{"formula": "single-layer BiOBr in contact with Td-MoTe₂", "xc": "ML-r2SCAN+rVV10", "work of adhesion W_adh for rigid separation [J m⁻²]": 0.2}
{"formula": "Sr3CuTe2O9", "sg": "P-3m1", "xc": "ML-DFT (r2SCAN)", "shear elastic modulus [GPa]": 57}